Rough figures, taken from calculations and perturbed at random

wurtzite AlN, Si_Al-Zr_Al pair by approximate HSE06 -> transition level above valence band (+1/0) 5 eV
4H-SiC, C_Si substitution paired with a C interstitial by approximate HSE06 -> binding energy for C_Si(0) + C_i(+2) → C_Si–C_i(+2) 3.75 eV
ZnSe, Ni on interstitial sites, q = 0, zinc-blende by approximate r2SCAN -> kinetic barrier to long-range diffusion (in all three dimensions) 0.41 eV
HfZrO4 (space group Pc), C on O's site next to Sr on Hf's site, an ordered alloy by approximate HSE06 (remark: C_O–Sr_Hf(+4) may not be converged; the host may rearrange around C_O–Sr_Hf(+2)) -> +4/+2 thermodynamic level (from VBM) 2.65 eV